Estimated by a model fitted to DFT

When As substituting for O adjacent to In at a site normally held by Zn in B4 ZnO is calculated with ML-HSE06, the neutral binding energy is 1.74 eV.
We ran ML-HSE06 on O substituting Si and migrating via a Si vacancy [+2] in SiC in P63mc (4H) and found that its kinetic barrier to long-range diffusion is 7.68 eV.
When interstitial Pt in charge state 0 in YF3 in Pnma (orthorhombic) is calculated with surrogate HSE06, the hopping barrier for long-range diffusion is 1.16 eV.
We ran estimated HSE06 on Mo on In's site next to S on O's site in bixbyite In2O3 (remark: shallow levels aren't counted) and found that its thermodynamic +3/+2 level above the valence band is 1.6 eV.